Surrogate-model predictions

formula  functional  remark  work of separation W_sep [J m⁻²]
P42/n Zr3Si(110) on I4/mmm BaO2(001)  ML-estimated r²SCAN+rVV10  this method failed a lab check: work of separation  7.4
C2/m Pt3Si(11-1) on Fm-3m HgF2(110)  ML-estimated r²SCAN+rVV10  this method failed a lab check: work of separation  2.07